Estimates for ideal, clean interfaces

Within ML-estimated r²SCAN+rVV10, SrWO4(101) (I41/a) covered by Ge(100) (Fd-3m) is found to have a work of separation per unit area of 0.45 J/m². CuNbO3(110) (C2/m) covered by NdSb(100) (Fm-3m) was studied in ML-estimated r²SCAN+rVV10 (remark: this method failed a lab check: work of separation), where its work of separation per unit area equals 1.46 J/m². Within ML-estimated r²SCAN+rVV10, YMg(110) (Pm-3m) covered by Mg(10-10) (P63/mmc) is found to have a work of separation per unit area of 1.71 J/m². Within ML-estimated r²SCAN+rVV10, PbSe(110) (Fm-3m) covered by Nb3Pt(110) (Pm-3n) (remark: this method failed a lab check: work of separation) is found to have a work of separation per unit area of 2.55 J/m². Bi2Te2Se(0001) (R-3m) covered by ZnP2(001) (P43212) was studied in ML-estimated r²SCAN+rVV10, where its work of separation per unit area equals 0.33 J/m². Within ML-estimated r²SCAN+rVV10, β-gallia-type Ga2O3(100) with a Ce(001) overlayer (remark: this method failed a lab check: a work of adhesion's change between two substrates) is found to have an interface separation energy of 1.56 J/m². Li2PdO2(001) (Immm) covered by MgO(100) (Fm-3m) was studied in ML-estimated r²SCAN+rVV10, where its work of separation per unit area equals 1.13 J/m². Sr(0001) (P63/mmc) covered by ZrN(100) (Fm-3m) was studied in ML-estimated r²SCAN+rVV10, where its work of separation per unit area equals 1.01 J/m². Sr2TiO4(001) with an Ag(001) overlayer was studied in ML-estimated r²SCAN+rVV10 (remark: this method failed a lab check: a work of adhesion's change between two substrates), where its interface separation energy equals 0.7 J/m². Within ML-estimated r²SCAN+rVV10, Fm-3m YH2(111) on Pm-3m CoGa(110) is found to have a work of separation per unit area of 2.03 J/m². MoGe2(100) (Pnma) covered by Ag(111) (Fm-3m) was studied in ML-estimated r²SCAN+rVV10, where its work of separation per unit area equals 2.05 J/m². Within ML-estimated r²SCAN+rVV10, ScPO4(100) with a TiN(001) overlayer (remark: this method failed a lab check: a work of adhesion's change between two substrates) is found to have an interface separation energy of 0.8 J/m². YScO3(100) (Pnma) covered by TiTc(100) (Pm-3m) was studied in ML-estimated r²SCAN+rVV10 (remark: this method failed a lab check: work of separation), where its work of separation per unit area equals 2.17 J/m². MoTe2(0001) (P63/mmc) covered by K2PtS2(001) (Immm) was studied in ML-estimated r²SCAN+rVV10, where its work of separation per unit area equals 0.29 J/m². Mg2Si(111) (Fm-3m) covered by Li(110) (Im-3m) was studied in ML-estimated r²SCAN+rVV10 (remark: this method failed a lab check: work of separation), where its work of separation per unit area equals 1.05 J/m². Pm-3m MgAg(110) on Ibam Ti6Ge5(011) was studied in ML-estimated r²SCAN+rVV10, where its work of separation per unit area equals 1.91 J/m². Within ML-estimated r²SCAN+rVV10, Sb(0001) (R-3m) covered by LaNi2(100) (Fd-3m) is found to have a work of separation per unit area of 1.77 J/m². Pm-3m PrB6(111) on Pm-3m LaB6(111) was studied in ML-estimated r²SCAN+rVV10, where its work of separation per unit area equals 2.91 J/m². Within ML-estimated r²SCAN+rVV10, Pt(110) (Fm-3m) covered by Pd4Se(100) (P-421c) is found to have a work of separation per unit area of 3.82 J/m². Pt(110) (Fm-3m) covered by ScGe2(021) (Cmcm) was studied in ML-estimated r²SCAN+rVV10, where its work of separation per unit area equals 4.22 J/m². Pnma NiGe(001) on Pnma Ca2SiO4(100) was studied in ML-estimated r²SCAN+rVV10 (remark: this method failed a lab check: work of separation), where its work of separation per unit area equals 1.16 J/m². SrTiO3(100) (Pm-3m) covered by ZnAs2(100) (P21/c) was studied in ML-estimated r²SCAN+rVV10, where its work of separation per unit area equals 0.58 J/m². BeSiN2(010) (Pna21) covered by Pt(111) (Fm-3m) was studied in ML-estimated r²SCAN+rVV10 (remark: this method failed a lab check: work of separation), where its work of separation per unit area equals 2.6 J/m². Within ML-estimated r²SCAN+rVV10, P-6m2 LiPd(0001) on P21/c PrCuS2(001) (remark: this method failed a lab check: work of separation) is found to have a work of separation per unit area of 1.49 J/m².